Learned estimates of DFT results for real and hypothetical materials.

ML-r2SCAN meta-GGA run on Sn4Nb2O9 in No. 31 finished: electron polaron mass = 2.87 m_e
ML-r2SCAN+rVV10 and r2SCAN run on Ho2ZnTe4 in Fd-3m finished: electron polaron mass = 0.194 m_e
ML-r2SCAN meta-GGA run on Sr2HgS3 in No. 43 finished: electron polaron mass = 0.42 m_e
ML-r2SCAN meta-GGA run on Ba2TmAg5Se6 in No. 12 finished: electron polaron mass = 0.46 m_e
ML-r2SCAN meta-GGA run on Ba3LaBiO6 in No. 148 finished: electron polaron mass = 4.7 m_e
ML-r2SCAN meta-GGA run on BaTaNbO6 in No. 146 finished: electron polaron mass = 13.0 m_e
ML-r2SCAN+rVV10 and r2SCAN run on Zn2TeS in P3m1 finished: electron polaron mass = 0.190 m_e
ML-r2SCAN+rVV10 and r2SCAN run on Tm4SnGeTe8 in No. 2 finished: electron polaron mass = 0.49 m_e
ML-r2SCAN meta-GGA run on Ag3Li3P2S8 in P1 finished: electron polaron mass = 0.95 m_e
ML-r2SCAN meta-GGA run on BaCu2Hg7S10 in No. 160 finished: electron polaron mass = 0.163 m_e
ML-r2SCAN meta-GGA run on CaSeO4 in No. 14 finished: electron polaron mass = 1.06 m_e
ML-r2SCAN meta-GGA run on MgF2 in No. 136 finished: electron polaron mass = 1.19 m_e
ML-r2SCAN+rVV10 and r2SCAN run on HgCd2SeS2 in Cmc21 finished: electron polaron mass = 0.099 m_e
ML-r2SCAN meta-GGA run on K3SrCu2P11 in No. 13 finished: electron polaron mass = 1.23 m_e
ML-r2SCAN meta-GGA run on Ba2AlTaO6 in No. 14 finished: electron polaron mass = 2.50 m_e
ML-r2SCAN+rVV10 and r2SCAN run on RbCu3Se2 in No. 12 finished: electron polaron mass = 0.231 m_e